Ba3Au3Ge2 (space group Cmcm, no. 63) by ML-DFT (r2SCAN) => reflectance (550 nm) 46 %
CoS (space group P63/mmc, no. 194) by ML-DFT (r2SCAN) => reflectance (550 nm) 53 %